| Compound | Functional | Remark | Elastic modulus [GPa] |
|---|---|---|---|
| non-crystalline Al$_{0.54}$La$_{0.46}$O$_{0.93}$N$_{0.38}$ | ML-r2SCAN+rVV10 | a learned potential made the glass | 103 |
| non-crystalline 44.9Nb$_{2}$O$_{5}$–24.6La$_{2}$O$_{3}$–30.5ZrO$_{2}$ (mol%) | ML-r2SCAN+rVV10 | a learned potential made the glass | 85 |
| amorphous Ni83Al9B8 | ML-r²SCAN | a learned potential made the glass; the modulus is about 15% above a fully relaxed glass's | 124 |
| non-crystalline 59.6SiO$_{2}$–24.2La$_{2}$O$_{3}$–16.1MgO (mol%) | ML-r2SCAN+rVV10 | a learned potential made the glass | 81 |
| amorphous Al76La15Si9 oxynitride with 50% N | ML-r2SCAN+rVV10 | a learned potential made the glass | 160 |
| non-crystalline Sb$_{35}$Ta$_{6}$Se$_{53}$S$_{6}$ | ML-r2SCAN+rVV10 | a learned potential made the glass | 20.9 |
| a-Co$_{83}$La$_{13}$Si$_{4}$ | ML-r²SCAN | a learned potential made the glass; the modulus is about 15% above a fully relaxed glass's | 99 |
| non-crystalline 91GeO$_{2}$-9SiO$_{2}$ (mol%) | ML-r2SCAN+rVV10 | a learned potential made the glass | 44.8 |
| non-crystalline 66HfO$_{2}$–19SrO–15SiO$_{2}$ (mol%) | ML-r2SCAN+rVV10 | a learned potential made the glass | 108 |
| amorphous C54Fe22H13N11 at 2.018 g/cm³ | ML-r2SCAN+rVV10 | a learned potential made the glass | 154 |
| non-crystalline Ge$_{16}$Te$_{58}$Sb$_{26}$ | ML-r2SCAN+rVV10 | a learned potential made the glass | 22.1 |
| non-crystalline Hf$_{0.64}$Sc$_{0.31}$La$_{0.05}$O$_{1.235}$N$_{0.39}$ | ML-r2SCAN+rVV10 | a learned potential made the glass | 147 |
| non-crystalline Lu$_{47}$As$_{27}$S$_{22}$Te$_{4}$ | ML-r2SCAN+rVV10 | a learned potential made the glass | 71 |
| non-crystalline 71ZnO–18.3In$_{2}$O$_{3}$–10.7CaO (mol%) | ML-r2SCAN+rVV10 | a learned potential made the glass | 94 |
| non-crystalline Ge$_{26}$S$_{42}$Se$_{32}$ | ML-r2SCAN+rVV10 | a learned potential made the glass | 12.6 |
| amorphous Co54B36Ga5Ta5 | ML-r²SCAN | a learned potential made the glass; the modulus is about 15% above a fully relaxed glass's | 213 |